Within ML-r²SCAN, AlGe3 in P6322 is found to have a direction-averaged coefficient of linear thermal expansion (CLTE) at 300 K of 9.2 ×10⁻⁶ K⁻¹.

Within ML-r²SCAN, InMgPd in F-43m is found to have a direction-averaged coefficient of linear thermal expansion (CLTE) at 300 K of 14.9 ×10⁻⁶ K⁻¹.

Within ML-r²SCAN, quasi-harmonic to first order, PtFe4Zn8 in I4/mmm is found to have a r2SCAN-calculated average linear thermal expansivity at T = 300 K of 15.0 ×10⁻⁶ K⁻¹.

Within ML-r²SCAN, NaN4 in I41/amd is found to have a direction-averaged coefficient of linear thermal expansion (CLTE) at 300 K of 38.5 ×10⁻⁶ K⁻¹.

Within ML-r²SCAN, Ba2N3Nb in C2/c is found to have a direction-averaged coefficient of linear thermal expansion (CLTE) at 300 K of 10.7 ×10⁻⁶ K⁻¹.

Within ML-r²SCAN, AlTiNS2 in P-6m2 is found to have a direction-averaged coefficient of linear thermal expansion (CLTE) at 300 K of 11.2 ×10⁻⁶ K⁻¹.

Within ML-r²SCAN+rVV10, YBi2Cu2O4Cr2 in I4/mmm is found to have a direction-averaged coefficient of linear thermal expansion (CLTE) at 300 K of 12.1 ×10⁻⁶ K⁻¹.

Ba5V3O13 in P63/m was studied in ML-r²SCAN, where its direction-averaged coefficient of linear thermal expansion (CLTE) at 300 K equals 13.1 ×10⁻⁶ K⁻¹.

Within ML-r²SCAN, quasi-harmonic to first order, NiYZn in Cmcm is found to have a r2SCAN-calculated average linear thermal expansivity at T = 300 K of 13.6 ×10⁻⁶ K⁻¹.

calcium magnesium tungstate in P21/c was studied in ML-r²SCAN, quasi-harmonic to first order, where its r2SCAN-calculated average linear thermal expansivity at T = 300 K equals 9.3 ×10⁻⁶ K⁻¹.

Within ML-r²SCAN+rVV10, quasi-harmonic to first order, CdMg3Rh in Cmcm is found to have a r2SCAN-calculated average linear thermal expansivity at T = 300 K of 15.9 ×10⁻⁶ K⁻¹.

Within ML-r²SCAN, quasi-harmonic to first order, Ir2O6Pt in P42/mnm is found to have a r2SCAN-calculated average linear thermal expansivity at T = 300 K of 3.3 ×10⁻⁶ K⁻¹.

Hf2GaCu8O7 in P63/mmc was studied in ML-r²SCAN, quasi-harmonic to first order, where its r2SCAN-calculated average linear thermal expansivity at T = 300 K equals 6.6 ×10⁻⁶ K⁻¹.

BaCa2O12Y6 in P-6 was studied in ML-r²SCAN, quasi-harmonic to first order, where its r2SCAN-calculated average linear thermal expansivity at T = 300 K equals 10.3 ×10⁻⁶ K⁻¹.

Cu2HgSe4Sn in I-42m was studied in ML-r²SCAN, where its direction-averaged coefficient of linear thermal expansion (CLTE) at 300 K equals 9.7 ×10⁻⁶ K⁻¹.

Within ML-r²SCAN, quasi-harmonic to first order, O12Se2Si3 in Pbcn is found to have a r2SCAN-calculated average linear thermal expansivity at T = 300 K of 4.8 ×10⁻⁶ K⁻¹.

OV3 in P42/nbc was studied in ML-r²SCAN, where its direction-averaged coefficient of linear thermal expansion (CLTE) at 300 K equals 7.3 ×10⁻⁶ K⁻¹.

Within ML-r²SCAN, Ba3Lu4O14Pb3 in Amm2 is found to have a direction-averaged coefficient of linear thermal expansion (CLTE) at 300 K of 8.8 ×10⁻⁶ K⁻¹.

C13H13NO2S in P-1 was studied in ML-r²SCAN, quasi-harmonic to first order, where its r2SCAN-calculated average linear thermal expansivity at T = 300 K equals 22.7 ×10⁻⁶ K⁻¹.

dicalcium stannide in Fm-3m was studied in ML-r²SCAN, where its direction-averaged coefficient of linear thermal expansion (CLTE) at 300 K equals 14.0 ×10⁻⁶ K⁻¹.

Within ML-r²SCAN, N3SiTi4 in R-3m is found to have a direction-averaged coefficient of linear thermal expansion (CLTE) at 300 K of 8.0 ×10⁻⁶ K⁻¹.

NiZr2 in Pnma was studied in ML-r²SCAN, quasi-harmonic to first order, where its r2SCAN-calculated average linear thermal expansivity at T = 300 K equals 8.7 ×10⁻⁶ K⁻¹.

GeSn2 in R-3m was studied in ML-r²SCAN, where its direction-averaged coefficient of linear thermal expansion (CLTE) at 300 K equals 7.2 ×10⁻⁶ K⁻¹.

Within ML-r²SCAN, quasi-harmonic to first order, LaMn2Si4Y in Pm is found to have a r2SCAN-calculated average linear thermal expansivity at T = 300 K of 11.7 ×10⁻⁶ K⁻¹.

Within ML-r²SCAN, Ba4Ca3Zr7SiO23 in C2/c is found to have a direction-averaged coefficient of linear thermal expansion (CLTE) at 300 K of 8.7 ×10⁻⁶ K⁻¹.

Within ML-r²SCAN, quasi-harmonic to first order, InSnZn4 in F-43m is found to have a r2SCAN-calculated average linear thermal expansivity at T = 300 K of 26.9 ×10⁻⁶ K⁻¹.

BiCo5Y12 in Immm was studied in ML-r²SCAN, quasi-harmonic to first order, where its r2SCAN-calculated average linear thermal expansivity at T = 300 K equals 11.9 ×10⁻⁶ K⁻¹.

Within ML-r²SCAN, GaO6SbSr2 in I4/m is found to have a direction-averaged coefficient of linear thermal expansion (CLTE) at 300 K of 9.7 ×10⁻⁶ K⁻¹.

Within ML-r²SCAN, Sb4TaTi3 in Pm-3m is found to have a direction-averaged coefficient of linear thermal expansion (CLTE) at 300 K of 10.4 ×10⁻⁶ K⁻¹.

Within ML-r²SCAN+rVV10, Al2As4MgSi in Pmn21 is found to have a direction-averaged coefficient of linear thermal expansion (CLTE) at 300 K of 4.6 ×10⁻⁶ K⁻¹.

yttrium arsenate in P2/c was studied in ML-r²SCAN, quasi-harmonic to first order, where its r2SCAN-calculated average linear thermal expansivity at T = 300 K equals 7.5 ×10⁻⁶ K⁻¹.

Mo2O7Y2 in P-1 was studied in ML-r²SCAN, where its direction-averaged coefficient of linear thermal expansion (CLTE) at 300 K equals 7.3 ×10⁻⁶ K⁻¹.